Surrogate-model predictions for possibly hypothetical materials (not simulated directly):

[ML-r²SCAN with hybrid band edges] SiGe covered by a-Tm2O3 (remark: a learned potential made the glass; this method failed a lab check; 4f levels left out): conduction-band offset ΔEc (insulator relative to the semiconductor) = 2.04 eV